Estimates, from a fitted model

Columns: ML-estimated bandgap [electron volts]; ML-estimated volume per atom [Å³]; ML-estimated highest zone-centre phonon frequency [cm⁻¹]; ML-estimated Debye temperature [kelvins]
In0.3V1.7SiO4: 1.2 10.71 943 597
NaTbH2Se2O9: 4.8 12.84 1583 340
Li2.7BiSe0.3: 0.53 19.86 362 227
Na3Pr3Nb4Pd2S18: 1.2 21.3 434 267
Ag0.97Na0.03GaTe2: 1.3 29.8 214 179
Zn3.4Mg0.6GeS6Sc0.005: 3.2 20.6 425 321
SrLi2Ge3Se6S2: 2.4 24.8 432 216
NaTi0.04V0.96MnO4 (Pnma): 2.2 12.46 879 465